Machine-learning estimates, not calculations

ML-predicted HSE06 run on hexagonal GaN, defect pair of Y incorporated on the Ga sublattice and O incorporated on the N sublattice finished: association energy for O_N⁺¹ + Y_Ga⁰ -> (O_N-Y_Ga)⁺¹ (positive = bound) = 0.45 eV
estimated HSE06 run on baddeleyite-type HfO2, defect pair of a vacant O site and Br incorporated on the O sublattice finished: association energy for EF at midgap (positive = bound) = 0.57 eV
estimated HSE06 run on 4H-SiC (P6_3mc, hexagonal), defect pair of Te incorporated on the Si sublattice and N incorporated on the C sublattice finished: association energy for N_C⁺¹ + Te_Si⁺² -> (N_C-Te_Si)⁺³ (positive = bound) = -1.49 eV
ML-predicted HSE06 run on θ-Al2O3 (C2/m), C on O's site next to Hf on Al's site finished: association energy for C_O⁺¹ + Hf_Al⁺¹ -> (C_O-Hf_Al)⁺² (positive = bound) = -0.32 eV
estimated HSE06 run on monoclinic ZrO2 (P21/c), Ca on Zr's site next to Mg on Zr's site finished: association energy for Ca_Zr⁻² + Mg_Zr⁻² -> (Ca_Zr-Mg_Zr)⁻⁴ (positive = bound) = -0.58 eV